At the ML-r2SCAN level, amorphous (SiO$_2$)$_{0.54}$(MgO)$_{0.46}$ (remark: a learned potential made the glass) shows a formation energy E$_f$ of -2.9 eV per atom.
At the ML-r2SCAN level, amorphous Ge$_{0.62}$Y$_{0.38}$O$_{0.905}$N$_{0.603}$ (remark: a learned potential made the glass) shows a formation energy E$_f$ of -2.0 eV per atom.
At the ML-r2SCAN level, amorphous (Ta$_2$O$_5$)$_{0.38}$(La$_2$O$_3$)$_{0.35}$(Al$_2$O$_3$)$_{0.27}$ (remark: a learned potential made the glass) shows a formation energy E$_f$ of -3.3 eV per atom.
According to ML-r2SCAN+D3, amorphous As$_{26}$Sb$_8$S$_{66}$ (remark: a learned potential made the glass) has a formation energy E$_f$ of 0.0 eV per atom.